Formula  Symmetry  System  Functional  Remark  Ionization potential [eV]
orthorhombic SmErO3  Pnma  (102) face, from the bulk band edges  ML-HSE06  4f levels left out  6.01
monoclinic CaMgF4  P2_1/c  (011) face, from the bulk band edges  ML-HSE06  -  10.21
BiNb7O19  P-6c2  (0001) surface, from the bulk band edges  ML-r2SCAN  -  8.43
orthorhombic ScAuO3  Pbcm  (010) face, from the bulk band edges  ML-r2SCAN  -  6.70
CaHfO3  Pnma  (100) surface, from the bulk band edges  ML-HSE06  -  7.53
tetragonal Sr3ZrO5  P-4n2  (111) face, from the bulk band edges  ML-HSE06  -  4.97
orthorhombic TeSb  Pbca  (100) face, from the bulk band edges  ML-HSE06  -  4.72
rhombohedral TlSn(SO4)2  R-3  (01-12) face, from the bulk band edges  ML-r2SCAN  -  6.56
orthorhombic Ag2BeSnS4  Pna2_1  (010) face, from the bulk band edges  ML-r2SCAN  -  6.05
Mg10Cd4SnTe16  Imm2  (011) surface, from the bulk band edges  ML-HSE06  -  5.91
Zn3ZrTi2N6  Cc  (010) surface, from the bulk band edges  ML-r2SCAN  -  4.52
tetragonal Sr2GeO4  I4/mmm  (110) face, from the bulk band edges  ML-r2SCAN  -  6.26
tetragonal AgCuInGaS4  I-4  (121) face, from the bulk band edges  ML-r2SCAN+rVV10  -  5.54
orthorhombic Ge2SSe  Pmc2_1  (001) face, from the bulk band edges  ML-HSE06  -  5.09
orthorhombic BaF2  Pnma  (001) face, from the bulk band edges  ML-r2SCAN  -  6.99
cubic Mg4P6N12O  I-43m  (110) face, from the bulk band edges  ML-r2SCAN  -  6.93
monoclinic C8H7CuO2S  Pc  (010) face, from the bulk band edges  ML-r2SCAN+rVV10  -  4.31
orthorhombic Ce3YTe2P6S24  I222  (310) face, from the bulk band edges  ML-r2SCAN+rVV10  -  5.75
orthorhombic RbLuGeTeO7  Ima2  (011) face, from the bulk band edges  ML-r2SCAN  -  5.65
Cu9O2(PO4)4(OH)2  P-1  (010) surface, from the bulk band edges  ML-HSE06  -  7.97
monoclinic RuSbS  P2_1  (100) face, from the bulk band edges  ML-HSE06  -  5.35
trigonal Sr5Ru4O15  P-3c1  (0001) face, from the bulk band edges  ML-r2SCAN  -  4.60
cubic BaCuYSe3  Pn-3  (111) face, from the bulk band edges  ML-HSE06  -  5.24
cubic BaZn3O4  Pm-3n  (110) face, from the bulk band edges  ML-r2SCAN+U  -  4.98
orthorhombic BaCl2·H2O  Pnma  (101) face, from the bulk band edges  ML-r2SCAN  -  7.28
monoclinic Pb2NiWO6  C2/m  (10-1) face, from the bulk band edges  ML-r2SCAN+U  -  6.09
orthorhombic Ta2NbAg3O9  Pna2_1  (110) face, from the bulk band edges  ML-HSE06  -  7.05
orthorhombic Na3TaS4  Fdd2  (110) face, from the bulk band edges  ML-r2SCAN  -  5.53
Ti3GeO8  Immm  (001) surface, from the bulk band edges  ML-HSE06  -  8.32
Ba3Am2Pt2O10  Amm2  (001) surface, from the bulk band edges  ML-HSE06  -  3.70
monoclinic AuIn3O6  C2/m  (101) face, from the bulk band edges  ML-r2SCAN  -  6.56
triclinic C16H12VO12  P-1  (011) face, from the bulk band edges  ML-r2SCAN+rVV10  -  5.61